Estimated by a model fitted to DFT

ferroelectric orthorhombic HfO2, Re incorporated on the Hf sublattice adjacent to an O monovacancy (ReHf–VO) by estimated DFT-HSE06 (remark: shallow levels aren't counted) -> transition level above valence band (+1/0) 3.89 eV
beta-Ga2O3, Lu incorporated on the Ga sublattice adjacent to Mg incorporated on the Ga sublattice (LuGa–MgGa) by ML-estimated DFT-HSE06 -> binding energy (positive if they attract) (Lu_Ga(0) + Mg_Ga(-1) → Lu_Ga–Mg_Ga(-1)) 0.04 eV
HfZrO4 [Pc, no. 7], La incorporated on the Zr sublattice adjacent to S incorporated on the O sublattice (LaZr–SO), modeled as an ordered alloy by ML-predicted DFT-HSE06 -> binding energy (positive if they attract) (La_Zr(-1) + S_O(-1) → La_Zr–S_O(-2)) 0.24 eV
sapphire (Al2O3), Sn incorporated on the Al sublattice adjacent to Sn incorporated on the Al sublattice (SnAl–SnAl) by ML-predicted DFT-HSE06 -> binding energy (positive if they attract) (Sn_Al(-1) + Sn_Al(+1) → Sn_Al–Sn_Al(0)) 0.96 eV
bixbyite In2O3, migration of the Ta interstitial, 4+ charge state by ML-DFT-HSE06 -> migration barrier 1.64 eV
rutile SnO2 [P4_2/mnm, no. 136], Ta incorporated on the Sn sublattice adjacent to a F interstitial defect (Ta(Sn)–F(i)) by ML-predicted DFT-HSE06 (remark: shallow levels aren't counted) -> transition level below conduction band (+1/0) 2.21 eV
hexagonal GaN, K incorporated on the Ga sublattice adjacent to a N monovacancy (KGa–VN) by surrogate DFT-HSE06 -> binding energy (positive if they attract) (Fermi level at the conduction band's bottom) 2.46 eV
zircon-type ZrSiO4, migration of the Br interstitial, 1- charge state by surrogate DFT-r2SCAN -> migration barrier 0.15 eV
2H-MoS2 [P6_3/mmc, no. 194], Re incorporated on the Mo sublattice adjacent to Si incorporated on the Mo sublattice (ReMo–SiMo) by surrogate DFT-HSE06 -> binding energy (positive if they attract) (between neutral defects) 1.05 eV
InGaZnO4 [P2/m, no. 10], Zr incorporated on the In sublattice adjacent to a Ga monovacancy (ZrIn–VGa), modeled as an ordered alloy by ML-predicted DFT-HSE06 (remark: shallow levels aren't counted) -> transition level above valence band (-1/-2) 1.37 eV
wurtzite AlN, migration of the Mn interstitial, 3+ charge state by ML-DFT-HSE06 -> migration barrier 2.03 eV
h-BN [P6_3/mmc, no. 194], S incorporated on the N sublattice adjacent to a Ni interstitial defect (S(N)–Ni(i)) by ML-predicted DFT-HSE06 -> binding energy (positive if they attract) (S_N(+1) + Ni_i(+1) → S_N–Ni_i(+2)) -1.13 eV
diamond cubic Si [Fd-3m, no. 227], Li interstitial defect adjacent to a Li interstitial defect (Li(i)–Li(i)) by ML-DFT-HSE06 -> binding energy (positive if they attract) (Li_i(+1) + Li_i(+1) → Li_i–Li_i(+2)) -0.39 eV
4H-SiC, As incorporated on the C sublattice adjacent to a native C interstitial (As(C)–C(i)) by ML-predicted DFT-HSE06 -> binding energy (positive if they attract) (As_C(+1) + C_i(-1) → As_C–C_i(0)) 0.58 eV
wurtzite ZnO, In incorporated on the Zn sublattice adjacent to Mg incorporated on the Zn sublattice (InZn–MgZn) by estimated DFT-HSE06 -> binding energy (positive if they attract) (In_Zn(+1) + Mg_Zn(0) → In_Zn–Mg_Zn(+1)) -0.01 eV
anatase TiO2 [I41/amd], Se on O's site next to Zr on Ti's site by ML-estimated DFT-HSE06 -> binding energy (positive if they attract) (Se_O(+6) + Zr_Ti(0) → Se_O–Zr_Ti(+6)) -0.07 eV
alpha-BeO, N incorporated on the O sublattice adjacent to Re incorporated on the Be sublattice (NO–ReBe) by ML-predicted DFT-HSE06 (remark: shallow levels aren't counted) -> transition level above valence band (+2/+1) 2.9 eV
orthorhombic Si2N2O, migration of the Zr interstitial, neutral charge state by ML-predicted DFT-r2SCAN -> migration barrier 0.94 eV
C-type Y2O3, In incorporated on the Y sublattice adjacent to Te incorporated on the O sublattice (InY–TeO) by ML-DFT-HSE06 -> binding energy (positive if they attract) (In_Y(0) + Te_O(+2) → In_Y–Te_O(+2)) 0.96 eV
alpha-quartz SiO2 [P3221], Zn on Si's site next to interstitial F by estimated DFT-HSE06 -> binding energy (positive if they attract) (between neutral defects) 1.4 eV
ceria (CeO2) [Fm-3m], La on Ce's site next to Sn on Ce's site by estimated DFT-HSE06 -> binding energy (positive if they attract) (La_Ce(0) + Sn_Ce(0) → La_Ce–Sn_Ce(0)) 0.49 eV
hexagonal La2O3, migration of the S interstitial, neutral charge state by estimated DFT-HSE06 -> migration barrier 0.92 eV
2H-WSe2, Re incorporated on the W sublattice adjacent to S incorporated on the Se sublattice (ReW–SSe) by ML-predicted DFT-HSE06 (remark: shallow levels aren't counted) -> transition level above valence band (0/-1) 1.4 eV
zinc-blende CdTe, Ca incorporated on the Cd sublattice adjacent to Se incorporated on the Te sublattice (CaCd–SeTe) by ML-predicted DFT-HSE06 -> binding energy (positive if they attract) (between neutral defects) 0.23 eV
sphalerite (ZnS), F incorporated on the S sublattice adjacent to N incorporated on the S sublattice (FS–NS) by ML-estimated DFT-HSE06 -> binding energy (positive if they attract) (Fermi level at the valence band's top) 0.39 eV
rhombohedral YOF, migration of the La interstitial, 3+ charge state by ML-DFT-r2SCAN -> migration barrier 2.18 eV
beta-Si3N4, Al incorporated on the Si sublattice adjacent to La incorporated on the Si sublattice (AlSi–LaSi) by ML-estimated DFT-HSE06 -> binding energy (positive if they attract) (Al_Si(-1) + La_Si(0) → Al_Si–La_Si(-1)) 0.25 eV
zinc-blende ZnSe, migration of the P interstitial, 1+ charge state by ML-DFT-r2SCAN -> migration barrier 0.72 eV
tetragonal GeO2, Al incorporated on the Ge sublattice adjacent to Se incorporated on the O sublattice (AlGe–SeO) by estimated DFT-HSE06 -> binding energy (positive if they attract) (Al_Ge(-1) + Se_O(+1) → Al_Ge–Se_O(0)) 0.61 eV
rock-salt TaC, Ta-vacancy-assisted migration of Ta-site Nb by ML-DFT-r2SCAN -> migration barrier 5.1 eV
m-ZrO2, K interstitial defect adjacent to a native O interstitial (K(i)–O(i)) by surrogate DFT-HSE06 -> binding energy (positive if they attract) (Fermi level at the conduction band's bottom) 0.7 eV